Machine-learning estimates, not calculations

- wurtzite GaN [P63mc], O_N-Ti_Ga complex: surrogate HSE06 association energy for O_N(+1) + Ti_Ga(0) → O_N–Ti_Ga(+1) 0.24 eV
- α-Ge, Hf on Ge's site next to O on Ge's site: ML-predicted HSE06 reaction energy gain for Hf_Ge(0) + O_Ge(-1) → Hf_Ge–O_Ge(-1) 1.51 eV